{"formula": "silver magnesium aluminum sulfide AgMg2AlS4", "sg": "I-42m", "xc": "ML-r2SCAN+rVV10", "vibrational Helmholtz energy A_vib at 298 K [meV/atom]": 1}
{"formula": "strontium tin phosphide SrSn2P2", "sg": "R-3m", "case": "at 300 K", "xc": "ML-r2SCAN+rVV10", "lattice thermal diffusivity (D_lat) [mm²/s]": 5.1}
{"formula": "AuZn2Ga8", "sg": "C2/m", "xc": "ML-r2SCAN meta-GGA", "atomic volume [Å³/atom]": 18.6}
{"formula": "NiGaF5", "sg": "Immm", "xc": "ML-r2SCAN+U", "magnetic energy difference ΔE = E_other − EFM (lowest-energy other order) [meV per magnetic atom]": -6}